Within ML-r²SCAN, PdPt2Si [Cmcm, no. 63] is found to have a perceptual lightness L* of 79.2. F6HgRb2V [R3, no. 146] was studied in ML-r²SCAN+U shifted to the HSE06 gap, where its predicted absorption threshold measured from the band-gap energy equals 0.309 eV. Within ML-r²SCAN, Ba2ZnCl6 [Cmce] (at 300 K) is found to have a median phonon MFP for thermal transport of 9.3 nm. Within ML-r²SCAN, AgAl4Ba5 [P4/mmm, no. 123] is found to have a B/G of 1.51. Within ML-r²SCAN + SOC, AlHfLaO6Sr [R3, no. 146] is found to have a valence-band spin splitting of 2.20 meV. Within ML-r²SCAN, RhTa2Ti [P4/mmm, no. 123] is found to have a density of states at the Fermi level of 0.64 per eV per atom. Within ML-r²SCAN + SOC, CaMg2NP [P4/mmm, no. 123] is found to have a k-linear conduction-band spin-splitting coefficient of 0.0000 eV Å. In2H15C16Se2Br6Cl15 [P1] was studied in ML-r²SCAN+rVV10, where its energy distance from the lowest conduction band to the next equals 0.16 eV.